Estimated by a model fitted to DFT

film of AlTaO4(010) [Pbcn] on AgInO2(11-20) [R-3m] | ML-r2SCAN+rVV10 | work per unit area to separate the interface into two free surfaces: 1.11 J m-2